ML-DFT (r2SCAN) gives monoclinic Sr$_3$MgTi$_2$O$_8$ (space group #15) an E$_f$ of -3.26 eV per atom.

ML-DFT (r2SCAN) predicts that orthorhombic GaO(OH) (space group #62) (remark: without LO-TO splitting) has a highest optical phonon frequency at Γ of 3154 1/cm.